Machine-learning estimates, not calculations

| compound | theory | remark | W_sep [J/m²] |
|---|---|---|---|
| Pm-3m ZrRh3(111) on P63/mmc La(0001) | ML-r2SCAN+rVV10 | - | 3.7 |
| LaZn(100)/niobium monoboride (111) | ML-r2SCAN+rVV10 | - | 3.3 |
| NbIr(101)/magnesium(0001) | ML-r2SCAN+rVV10 | - | 2.9 |
| HfIr3(100)/dititanium oxide (0001) | ML-r2SCAN+rVV10 | - | 6.9 |
| P4/mbm Mo3B2(110) on P-4m2 CdZnTe2(100) [zincblende (110)] | ML-r2SCAN+rVV10 | this method failed a lab check: work of separation | 2.1 |
| discandium carbide (0001)/indium(I) iodide (010) | ML-r2SCAN+rVV10 | this method failed a lab check: work of separation | 1.7 |
| zirconium silicate (101) covered by scandium(0001) | ML-r2SCAN+rVV10 | this method failed a lab check: a work of adhesion's change between two substrates | 2.2 |
| Fm-3m HoN(100) on Pnna GeAsSe(001) | ML-r2SCAN+rVV10 | - | 0.5 |
| Cmcm HfGe2(010) on R-3c PrAlO3(01-12) | ML-r2SCAN+rVV10 | this method failed a lab check: work of separation | 1.6 |
| P-62m Pt2Ge(10-10) on P213 RuGe(110) | ML-r2SCAN+rVV10 | this method failed a lab check: work of separation | 2.9 |
| Im-3m Na(100) on Pbcm CaNb2O4(100) | ML-r2SCAN+rVV10 | this method failed a lab check: work of separation | 0.7 |
| BaAgP(0001)/ruthenium diantimonide (110) | ML-r2SCAN+rVV10 | - | 0.8 |
| YRh2(110)/HfIr3(100) | ML-r2SCAN+rVV10 | - | 4.4 |
| hexagonal gallium nitride (0001)A/zirconium disulfide (0001) | ML-r2SCAN+rVV10 | - | 1.4 |
| thorium mononitride (111)/Ti3AlN(111) | ML-r2SCAN+rVV10 | - | 3.3 |
| molybdenum phosphide (10-10)/monoclinic molybdenum dioxide (100) | ML-r2SCAN+rVV10 | - | 1.4 |